Compound	Space group	Case	Functional	Remark	Result
BiCo	I4/m	(001) facet	ML-r2SCAN	-	adsorption energy of H by r2SCAN -0.05 eV
Al2Zn5HgCu2Te10	C2	-	ML-r2SCAN+rVV10	-	energy of formation -0.43 eV per atom
Hf0.83La0.09Si0.08O1.95 glass	-	-	ML-r2SCAN	a learned potential made the glass	static dielectric constant 18.2
VAl3O6	P-1	(11-1) facet, from the bulk band edges	ML-HSE06	-	ionization potential 6.66 eV